ML estimates for real and hypothetical materials:

With ML-r²SCAN, we obtain for orthorhombic GaNiMgLa [Amm2] a bulk over shear modulus of 1.99.